crystal & space group & method & result \\
\hline
Ba7Ti2Ta4O21 & R-3m & ML-HSE06 hybrid DFT & electronic polarisability 59 Å³ per formula unit \\
monoclinic KCoTe$_4$ & No. 10 & ML-r2SCAN meta-GGA & magnon bandwidth 96 meV \\
monoclinic K$_3$SbSe$_3$ & No. 4 & ML-r²SCAN+rVV10 & hydrostatic bulk modulus 17 GPa \\
triclinic Hf$_6$O$_{14}$ & No. 2 & ML-r²SCAN + spin-orbit coupling & r2SCAN gap with the coupling 3.6 eV \\
monoclinic PtMgF$_6$ & No. 5 & ML-r²SCAN shifted to the HSE06 gap & estimated onset above band gap 0.17 eV \\
monoclinic InGdCl$_6$ & No. 15 & ML-r²SCAN+U+rVV10 & hole density of states mass 5 m_e \\
tetragonal CdNa$_3$H$_5$ & No. 140 & ML-r2SCAN meta-GGA & strongest infrared line 734 cm-1 \\
Na6La2H2PtCl18 & No. 7 & ML-r²SCAN+rVV10 & mean phonon frequency 223 cm-1 \\